# Surrogate-model predictions for real and hypothetical materials (not first-principles results)

According to ML-r²SCAN, La3Zr3Sc2Co2Cu2 [Pmc2_1] has an absorption of a small sphere in water (700 to 1350 nm) of 4.64 μm²/μm³. At the ML-r²SCAN level, Pd2ZrAg [Cmcm] shows an absorption of a small sphere in water (700 to 1350 nm) of 5.91 μm²/μm³. At the ML-r²SCAN level, La2Ag5Zn12 [R-3m] shows an absorption of a small sphere in water (700 to 1350 nm) of 3.54 μm²/μm³. At the ML-r²SCAN level, BeEuTiH6 [F-43m] shows an absorption of a small sphere in water (700 to 1350 nm) of 7.73 μm²/μm³. According to ML-r²SCAN, TaPdIr [P6_3/mmc] has an absorption of a small sphere in water (700 to 1350 nm) of 4.33 μm²/μm³. At the ML-r²SCAN level, CaLaRh2Al4 [Amm2] shows an absorption of a small sphere in water (700 to 1350 nm) of 6.18 μm²/μm³. At the ML-r²SCAN level, NbLiRh [P6_3/mmc] shows an absorption of a small sphere in water (700 to 1350 nm) of 4.06 μm²/μm³. According to ML-r²SCAN, TiNbMn2 [P4/mmm] has an absorption of a small sphere in water (700 to 1350 nm) of 4.43 μm²/μm³. According to ML-r²SCAN, Pd2FeS [P4/mmm] has an absorption of a small sphere in water (700 to 1350 nm) of 4.17 μm²/μm³. At the ML-r²SCAN level, Ba2SrIn2Ir12Pt [R3m] shows an absorption of a small sphere in water (700 to 1350 nm) of 3.32 μm²/μm³. At the ML-r²SCAN level, Ca4Al3Hg2Ge8Pt3 [P-4m2] shows an absorption of a small sphere in water (700 to 1350 nm) of 7.02 μm²/μm³. At the ML-r²SCAN level, Rh2MnSb [Fm-3m] shows an absorption of a small sphere in water (700 to 1350 nm) of 8.09 μm²/μm³. At the ML-r²SCAN level, HfIrSi [P-62m] shows an absorption of a small sphere in water (700 to 1350 nm) of 4.32 μm²/μm³. At the ML-r²SCAN level, Ca14Zr4Pt7Rh7N10 [P-3] shows an absorption of a small sphere in water (700 to 1350 nm) of 6.02 μm²/μm³. According to ML-r²SCAN, Sc5PtCr4 [P4/mmm] has an absorption of a small sphere in water (700 to 1350 nm) of 6.91 μm²/μm³. According to ML-r²SCAN, Mg8AlGaPd4Au2 [R-3m] has an absorption of a small sphere in water (700 to 1350 nm) of 2.95 μm²/μm³. According to ML-r²SCAN, Hf3MgPt4 [P3m1] has an absorption of a small sphere in water (700 to 1350 nm) of 6.43 μm²/μm³. At the ML-r²SCAN level, TaRh2PdB [P4/mmm] shows an absorption of a small sphere in water (700 to 1350 nm) of 3.65 μm²/μm³. According to ML-r²SCAN, UPtAl9 [P6_3/mmc] has an absorption of a small sphere in water (700 to 1350 nm) of 3.05 μm²/μm³. At the ML-r²SCAN level, Mg3Ir2Au [C2/m] shows an absorption of a small sphere in water (700 to 1350 nm) of 4.51 μm²/μm³. According to ML-r²SCAN, NbPdP2 [Pnma] has an absorption of a small sphere in water (700 to 1350 nm) of 4.85 μm²/μm³. According to ML-r²SCAN, MgFe4Co6Te [I4/mmm] has an absorption of a small sphere in water (700 to 1350 nm) of 4.86 μm²/μm³. According to ML-r²SCAN, BaMg2Co [Cmcm] has an absorption of a small sphere in water (700 to 1350 nm) of 6.22 μm²/μm³. At the ML-r²SCAN level, TaIn2Mo3 [P4/mmm] shows an absorption of a small sphere in water (700 to 1350 nm) of 3.80 μm²/μm³. According to ML-r²SCAN+rVV10, Ba20Ru2Pt3S5Br10 [P4mm] has an absorption of a small sphere in water (700 to 1350 nm) of 6.51 μm²/μm³. According to ML-r²SCAN, Y8Zn3Cr4S9 [Cm] has an absorption of a small sphere in water (700 to 1350 nm) of 7.44 μm²/μm³. According to ML-r²SCAN, Ca9Ti14V2S37 [Cc] has an absorption of a small sphere in water (700 to 1350 nm) of 2.80 μm²/μm³. According to ML-r²SCAN, TiTaGeC [P6_3mc] has an absorption of a small sphere in water (700 to 1350 nm) of 6.10 μm²/μm³. According to ML-r²SCAN, Li2ZnSi5AsRh4 [P1] has an absorption of a small sphere in water (700 to 1350 nm) of 5.55 μm²/μm³. According to ML-r²SCAN, AuCu2ZnAl [I-4m2] has an absorption of a small sphere in water (700 to 1350 nm) of 2.62 μm²/μm³. At the ML-r²SCAN level, Sc32C5Se13S12 [R-3m] shows an absorption of a small sphere in water (700 to 1350 nm) of 13.0 μm²/μm³. According to ML-r²SCAN, CaRhMg3 [Pm] has an absorption of a small sphere in water (700 to 1350 nm) of 4.48 μm²/μm³.